| Formula | Space group | System | Functional | Remark | Result |
|---|---|---|---|---|---|
| Zr3V2Mo2Ir | R-3m, rhombohedral | - | ML-r2SCAN | - | imaginary part of the interband dielectric function at 5 eV 12.0 |
| ScMgSn4 | I4/mcm, tetragonal | - | ML-r2SCAN | - | free-carrier plasma energy without interband screening 4.56 eV |
| BaPb2 | I4/mcm, tetragonal | - | ML-r2SCAN | - | imaginary part of the interband dielectric function at 1.5 eV 25.1 |
| Y8Ge3Te3S | P-1 | - | ML-r2SCAN+rVV10 | - | imaginary part of the interband dielectric function at 1 eV 9.4 |
| Mg5Rh2Pd | Pbam, orthorhombic | - | ML-r2SCAN | - | maximum plasma energy ħω_p 4.16 eV |
| C4H9CuNTe3 | P21/c, monoclinic | - | ML-r2SCAN+rVV10 | - | B 14 GPa |
| LiBe2(HPO4)(PO4) | P21/m, monoclinic | - | ML-r2SCAN | - | predicted E_g (direct) 6.94 eV |
| Mn6Al2SnB3 | Immm | - | ML-r2SCAN | - | hyperbolic bandwidth 0.000 eV |
| YRhEr2 | P4/nmm, tetragonal | - | ML-r2SCAN+rVV10 | - | spin-orbit-corrected formation energy per atom -0.53 eV atom⁻¹ |
| Ca6TiO8 | Fm-3m, cubic | - | ML-r2SCAN+U | - | ZPVE 60.4 meV per atom |
| MoSeS | P63mc | N on S's site | ML-r2SCAN+rVV10 with HSE06 band edges | further charges may be stable | (-1/0) level's depth below the conduction band minimum 1.12 eV |
| FrRb2Ag3Sb2 | R-3m, rhombohedral | - | ML-r2SCAN+rVV10 shifted to the HSE06 gap | - | refractive index along the c axis at 589 nm 3.60 |
| ScSi2V | P4/mmm | - | ML-r2SCAN | - | wavelength at the reflectance minimum 459 nm |
| S10H14N2O6 | C2, monoclinic | - | ML-r2SCAN + spin-orbit coupling | - | magnitude of the conduction-band spin splitting 0.1 meV |
| MgZr6Zn5 | Immm, orthorhombic | - | ML-r2SCAN | - | reflectance at 450 nm 54.8 % |
| Ge5HfTi4O15 | P4/mcc, tetragonal | T = 300 K | ML-r2SCAN | - | median heat-carrier speed 2.64 km/s |
| LiIn5TeSe7 | P-42m, tetragonal | - | ML-r2SCAN+rVV10 and r2SCAN | - | average LO phonon energy 21.3 meV |
| ScTi11As3C4N5 | R3m, rhombohedral | - | ML-r2SCAN | - | bulk modulus divided by modulus of rigidity 1.59 |
| Cd4BeS5 | I-4, tetragonal | Ga(Be) center, in the growth limit that most favours this defect | ML-r2SCAN with HSE06 band edges | further charges may be stable | formation energy at the VBM for charge state +1 -2.07 eV |
| CsUVCl6 | P312 | - | ML-r2SCAN+U+rVV10 | - | magnetic moment 0.524 μB/atom |
| RbHgVCl6 | C2, monoclinic | - | ML-r2SCAN+U+rVV10 shifted to the HSE06 gap | - | constringence 24.2 |
| K2HfS3 | C2/m | - | ML-r2SCAN+rVV10 shifted to the HSE06 gap | - | photon energy at which the direct absorption coefficient reaches 1 μm⁻¹ 3.48 eV |
| Co2NiZnN | P-1, triclinic | - | ML-r2SCAN | - | fraction of daylight transmitted by a 10-nm-thick film 29.1 % |
| ZrCu4AgHg2BSe8 | P21/c, monoclinic | - | ML-r2SCAN | - | sum of IR intensities 2882 km/mol |